Task: estimate the ML-HSE06 result for Mg5Sc4Fe2Si7 (space group Immm).
Answer: predicted band gap 0.00 eV

Q: What does ML-r2SCAN+rVV10 give for ML Sb2Te3 on a Zn (0001) electrode?
A: The unrelaxed work of separation is 0.49 J/m².